# Estimates from a network trained on simulations for known or invented materials (not calculations)

With ML-r2SCAN, we obtain for ZrHf5N3 in C2/m, no. 12 a CIELAB lightness of 71.9.
With ML-r2SCAN+rVV10, we obtain for LaInCl4 in Pnma, no. 62 a conduction-band density-of-states effective mass of 11.6 m₀.
With ML-r2SCAN, we obtain for RbUO3I in P21/m, no. 11 an elastic stiffness C66 of 15.1 GPa.
Calculations on PrGdO3 in Pnma, no. 62 with ML-r2SCAN yield an elastic stiffness C33 of 222 GPa.